In place of calculations or measurements, all entries below give a machine-learned model's estimate of what the named method would yield. Some random noise has been added.

The relaxed work of separation for the Co(0001)-on-rock salt-type TiN(110) interface carrying 3.2e14 atoms/cm² of B (remark: this method has passed no lab check, and failed one on pairs that react), according to ML-r²SCAN+rVV10, is about 3.5 J/m².
As for the Te_O-Cl_i associate in rutile SnO2, the pair binding energy (positive if bound) for neutral defects with ML-HSE06 comes out at 3.1 eV.
Within the ML-HSE06 approximation, the complex binding energy (positive = bound) for neutral pair from neutral constituents for the (B$_\text{i}$–O$_\text{N}$) defect complex in GaN takes the value 0.74 eV.
Note that the ML-r²SCAN+rVV10 relaxed work of adhesion for an overlayer of Be(0001) on rhombohedral MoB2-type MoB₂(101̄4) with 8.6 atoms of O per square nanometre at the buried interface (remark: this method has passed no lab check, and failed one on pairs that react) is 1.1 J/m².
The relaxed work of separation (impurity left on the energetically preferred surface) for TiN(001) bonded to MnP-type PtSi(111) with 0.40 ML of Mg in between (remark: this method has passed no lab check, and failed one on pairs that react), according to ML-r²SCAN+rVV10, is about 1.62 J/m².
